Estimates only: a machine-learned model predicted what each named method would give, and no value below is a calculation or measurement. Some random noise has been added.

Surrogate r2SCAN predicts the energy of segregation (dopant at the optimal interface site minus dopant in the semiconductor) for an interstitial H atom sitting between the In film and the Ge(001) surface (remark: an idealized interface) to be -0.8 eV.
For a system consisting of an extra Au atom between lattice sites and interstitial N on neighbouring sites in polar orthorhombic HfO2, the surrogate HSE06 neutral-state binding energy is about 1.5 eV.
Surrogate HSE06 neutral-state binding energy for O at an interstitial site and one Zr atom in an interstitial position on neighbouring sites in Ge (Fd-3m): about 0.8 eV.
We report the surrogate r2SCAN interface segregation energy (lowest-energy interface site minus semiconductor bulk site) for the C49-TiSi2/SiGe(001) heterointerface hosting O at an interstitial site (remark: an idealized interface) as about -1.2 eV.
As for a pair of adjacent defects in Cu2O comprising C at an interstitial site and one N atom in place of a host O atom, the defect binding energy (pair and separate parts all uncharged, positive means bound) with surrogate HSE06 comes out at 1.7 eV.
If you need the neutral-pair binding energy (positive when the pair is more stable than its separate neutral parts) for the Te-on-As substitution directly beside Sc substituting for Ga in In0.5Ga0.5As, with In and Ga in alternate (001) planes (the real alloy is mostly random), surrogate HSE06 gives 0.3 eV.
The surrogate HSE06 result for the pair dissociation energy (energy needed to split the neutral pair into isolated neutral defects) of As on a host lattice site as a nearest neighbour of a substitutional H atom in Ge is 1.93 eV.
Result for the Cu(111)-on-Ti-ended aluminium diboride-type TiB2(0001) interface carrying O at a dose of 7.0e14 cm^-2 (remark: this method has passed no lab check, and failed one on pairs that react), surrogate r2SCAN+rVV10 level, relaxed film-substrate work of separation: about 1.65 J/m2.
For reference, the surrogate r2SCAN solute segregation energy (energy with the dopant at its preferred interface site less that with it in the semiconductor) for Se substituting for Si where NiSi2 meets Si(110) (remark: an idealized interface) is -1.62 eV.
In the surrogate HSE06 description of the Bi_O substitutional defect paired with the Na-on-Hf substitution at nearest-neighbour distance in monoclinic HfO2, the pair binding energy (neutral charge states, negative if unbound) is 6.50 eV.
Surrogate r2SCAN puts the energy of segregation (dopant at the optimal interface site minus dopant in the semiconductor) for a single O interstitial at the buried interface of PtAl2-covered Si(110) (remark: an idealized interface) at about -0.9 eV.
The solute segregation energy (energy with the dopant at its preferred interface site less that with it in the semiconductor) obtained with surrogate r2SCAN for the Os (hcp)/Si(110) interface with substitutional Al on the Si site (remark: an idealized interface) is -1.34 eV.
For a single Be atom replacing Hf next to one Al atom in an interstitial position in HfO2 (Pca21) (remark: all defects neutral), the surrogate HSE06 binding energy is about 7.7 eV.
